ML-r2SCAN shifted to the HSE06 gap predicts that Y2Mg2O5 (P4_2/m) has an ordinary index no at 589 nm (E ⊥ c) of 1.89.
ML-r2SCAN+rVV10 shifted to the HSE06 gap predicts that MgZnZrSe4 (I-4) has an ordinary index no at 589 nm (E ⊥ c) of 2.75.
ML-r2SCAN shifted to the HSE06 gap predicts that Li4TiTe4 (I-42m) has an ordinary index no at 589 nm (E ⊥ c) of 2.79.
ML-r2SCAN shifted to the HSE06 gap predicts that PdHf2O6 (P-31c) has an ordinary index no at 589 nm (E ⊥ c) of 2.54.